{"formula": "rhombohedral Co8K5S10", "sg": "R-3m", "xc": "ML-r2SCANh", "ε_inf": 5.85}
{"formula": "cubic GaInLi2S7", "sg": "P-43m", "xc": "ML-DFT (r2SCAN)", "electronic part of the relative permittivity at the r²SCAN level": 5.25}
{"formula": "cubic Br8MgNa6", "sg": "Fm-3m", "xc": "ML-r2SCAN and r2SCAN+rVV10", "ε_inf": 2.72}
{"formula": "Li4Cu3As2O10", "sg": "P-1", "xc": "ML-r2SCAN and HSE06", "ε_inf": 3.29}
{"formula": "monoclinic MgO3Os", "sg": "Cc", "xc": "ML-DFT (r2SCAN)", "electronic part of the relative permittivity at the r²SCAN level": 12.2}
{"formula": "monoclinic Be2O8Te3", "sg": "C2/c", "xc": "ML-DFT (r2SCAN)", "electronic part of the relative permittivity at the r²SCAN level": 3.82}
{"formula": "rhombohedral Ba3Cs2F12Hf", "sg": "R-3m", "xc": "ML-hybrid DFT (HSE06)", "ε_inf": 2.20}
{"formula": "monoclinic Be2Ca3O5", "sg": "P2_1/c", "xc": "ML-DFT (r2SCAN)", "ε_inf": 3.26}
{"formula": "triclinic MgMnO7P2", "sg": "P-1", "xc": "ML-hybrid DFT (HSE06)", "ε_inf": 2.74}
{"formula": "rhombohedral Ag6F8Zn", "sg": "R-3", "xc": "ML-hybrid DFT (HSE06)", "ε_inf": 3.25}
{"formula": "Sr2Cd7Si3Hg2Te12Se5", "sg": "P21", "xc": "ML-DFT (r2SCAN)", "electronic part of the relative permittivity at the r²SCAN level": 7.55}
{"formula": "trigonal HgO8P2Pu", "sg": "P3c1", "xc": "ML-hybrid DFT (HSE06)", "ε_inf": 3.29}
{"formula": "orthorhombic ordered Hg0.5Zn0.5S", "sg": "Pmn2_1", "xc": "ML-r2SCAN and r2SCAN+rVV10", "ε_inf": 7.09}
{"formula": "orthorhombic O6PbRa2Ti", "sg": "Amm2", "xc": "ML-hybrid DFT (HSE06)", "ε_inf": 4.95}
{"formula": "rhombohedral NiO3Sn", "sg": "R-3", "xc": "ML-hybrid DFT (HSE06)", "ε_inf": 4.19}
{"formula": "BaRa3In2O10", "sg": "P4mm", "xc": "ML-hybrid DFT (HSE06)", "ε_inf": 3.82}
{"formula": "cubic Fe3GaO6", "sg": "Ia-3", "xc": "ML-DFT (r2SCAN)", "ε_inf": 6.05}
{"formula": "tetragonal Ag2SiTe4Zn", "sg": "I-42m", "xc": "ML-DFT (r2SCAN)", "electronic part of the relative permittivity at the r²SCAN level": 9.6}
{"formula": "orthorhombic ordered CdTe0.75S0.25", "sg": "Pmc2_1", "xc": "ML-r2SCANh", "ε_inf": 6.54}
{"formula": "monoclinic AsBePSn", "sg": "Cc", "xc": "ML-DFT (r2SCAN)", "electronic part of the relative permittivity at the r²SCAN level": 10.6}
{"formula": "LaY(PO4)2", "sg": "P-3m1", "xc": "ML-DFT (r2SCAN)", "electronic part of the relative permittivity at the r²SCAN level": 3.00}
{"formula": "orthorhombic O4SeTe", "sg": "Ima2", "xc": "ML-hybrid DFT (HSE06)", "ε_inf": 4.04}
{"formula": "orthorhombic ordered CdSe0.25S0.75", "sg": "Pmn2_1", "xc": "ML-hybrid DFT (HSE06)", "ε_inf": 5.30}
{"formula": "La2Hf7Sn2W7O42", "sg": "Pccm", "xc": "ML-DFT (r2SCAN)", "ε_inf": 3.52}